Estimated by a model fitted to DFT

| crystal | case | theory | binding energy (positive if they attract) (Fe_Hf(-1) + Sr_Hf(0) → Fe_Hf–Sr_Hf(-1)) [eV] |
|---|---|---|---|
| monoclinic hafnium dioxide | Fe_Hf-Sr_Hf associate | ML-estimated HSE06 | 1.07 |